Estimates, from a fitted model

For each compound: ML-estimated a-axis lattice constant [Å]; ML-estimated Debye temperature θ_D [K]
Sc9.44Pt16Ge3.56 [Fm-3m] is 8.3 277
Sr4Mn3B3CO15 [P63] is 10.0 450
NaTe [P63/mmc] is 4.87 168
Ca3AlCuO6 [R-3c] is 8.0 522